Properties predicted by machine learning for materials that may not exist:

We ran ML-r2SCAN+rVV10 on monoclinic NaZn₂InSe₄ [Cm] and found that its effective mass of a hole (m*h) is 0.7 m₀. We ran ML-DFT (r2SCAN) on anti-bixbyite trimagnesium dinitride and found that its εs is 10. When Hᵢ in orthorhombic MgHg₂S₃ [Imm2] is calculated with an ML model of the study of a defect (r2SCAN+rVV10, against HSE06's band edges) (remark: further charges may be stable), the formation energy of the defect with the Fermi level at mid-gap, under growth conditions that favour it is 0.7 eV. We ran ML-r2SCAN+rVV10 on TiC(100)/ML ZrNCl and found that its unrelaxed interfacial cleavage energy is 0.4 J/m2. When amorphous Mg1O0.73N0.18 on GaN is calculated with ML-r2SCAN with hybrid band edges (remark: a learned potential made the glass; this method failed a lab check), the conduction band offset Ec(Mg₁O₀.₇₃N₀.₁₈) − Ec(GaN) is 0.1 eV. When Li5SbO5 [C2/m] is calculated with ML-DD-r2SCANH with spin-orbit coupling, the predicted energy gap is 6.8 eV. We ran ML-r2SCAN with HSE06 band edges on NbRh on ZnO(0001) (remark: this method failed a lab check) and found that its n-type Schottky barrier is -0.6 eV. We ran an ML model of a learned potential on amorphous Ge51Al49 oxynitride with 11% N and found that its volumetric mass density is 3.4 g cm⁻³. When glassy Si₀.₅₆Al₀.₂₇La₀.₁₇O₁.₇₈ is calculated with ML-DFT (r2SCAN) (remark: a learned potential made the glass), the per-atom formation energy is -3.1 eV atom⁻¹. We ran an ML model of a dielectric-dependent hybrid with spin–orbit coupling on the Pb₀.₅Ca₀.₅ZrO₃/LaScO₃ interface on a (001) PbSnO₃ substrate (remark: this method failed a lab check) and found that its conduction band offset Ec(LaScO₃) − Ec(Ca₀.₅Pb₀.₅ZrO₃) is 0.8 eV. We ran ML-DFT (r2SCAN) on the (001) tetragonal HoB₂C₂ surface [P4/mbm] and found that its surface energy σ is 1.8 J/m2. We ran ML-hybrid DFT (HSE06) on the (112̄3) rhombohedral V₅O₆ surface [R3̄] (from the bulk band edges) and found that its IP is 3.7 eV. When trigonal HgScIO₆ [P3̄1c] is calculated with ML-hybrid DFT (HSE06), the predicted energy gap is 2.6 eV. We ran ML-DFT (r2SCAN) on monoclinic ScAu₂Al₄ [P2₁/m] and found that its shear modulus G is 45 GPa. When the Bi(0001)–ZrSiO₄(100) interface is calculated with ML-r2SCAN+rVV10 with HSE06 band edges, the n-type Schottky barrier is 1.9 eV. We ran ML-DFT (r2SCAN) on an isolated Mo impurity in hexagonal titanium [P6/mmm] and found that its solution enthalpy referenced to the pure solute element is 0.5 eV. We ran ML-r2SCAN with HSE06 band edges on MoP/ZnO(101̄0) (remark: this method failed a lab check) and found that its n-type Schottky barrier is -0.1 eV. We ran ML-r2SCAN+U+rVV10 on tetragonal Cs₂BeCl₅ [P4/mmm] and found that its ΔHf is -1.8 eV atom⁻¹. When the (110) surface of KGaGeSe4 [Pnnm] is calculated with ML-r2SCAN+rVV10, the IP is 4.9 eV. When the (112̄0) rhombohedral RbIBrF surface [R3m] is calculated with ML-r2SCAN+rVV10, the IP is 5.8 eV. We ran ML-r2SCAN-L on monoclinic Ti₅V₂N₈ [C2/m] and found that its predicted energy gap is 0.0 eV. We ran ML-DFT (r2SCAN) on cubic La₂Ir₆BiSb [P4₃32] and found that its plasma frequency ωp is 1.8 eV. We ran ML-r2SCAN+rVV10 on the HfNI bilayer (space group No. 59) (remark: this method failed a lab check) and found that its work of adhesion is 0.28 J/m2. When Cu with H in solid solution (750 K) is calculated with ML-DFT (r2SCAN), the intergranular segregation free energy is -0.2 eV.